Estimates only: a machine-learned model predicted what each named method would give, and no value below is a calculation or measurement. Some random noise has been added.

The surrogate HSE06 result for the defect binding energy (pair and separate parts all uncharged, positive means bound) of Bi occupying one Se site with N at a site normally held by Se as its nearest neighbour in bulk 2H-WSe2 is about 0.6 eV.
Modelling the Sb-on-Zn substitution in the first coordination shell of interstitial N in zinc-blende ZnSe with surrogate HSE06, one finds that the neutral complex binding energy is about 2.8 eV.
The surrogate HSE06 data give the pair binding energy (energy of the isolated neutral defects minus that of the neutral pair) for substitutional P on the Cu site next to one Zn atom in an interstitial position in Cu2O (Pn-3m) as 2.62 eV.
Q: What is the surrogate HSE06 neutral-state binding energy for Zr substituting for Si immediately neighbouring the Au_Ge substitutional defect in SiGe, ordered as zinc blende (the real alloy is random)? A: 1.0 eV.
The table lists the surrogate HSE06 binding energy (energy released when two neutral defects form a neutral pair) for the nearest-neighbour configuration of the Ge monovacancy and Ca on the Si sublattice in SiGe, ordered as zinc blende (the real alloy is random) as 2.77 eV.
[surrogate r2SCAN] The dopant segregation energy for one Pd atom in an interstitial position at the interface that Ge(111) forms with Er5Si3 (remark: an idealized interface) is -2.3 eV.
[surrogate HSE06] The neutral-state binding energy for a pair of adjacent defects in zinc-blende ZnSe comprising the N_i defect and the Ti interstitial is 4.70 eV.
